Estimates from a network trained on simulations for real and hypothetical materials

ZnCd3S4 (space group I-42m); ML-r2SCAN+rVV10; ΔH$_f$ -0.83 eV/atom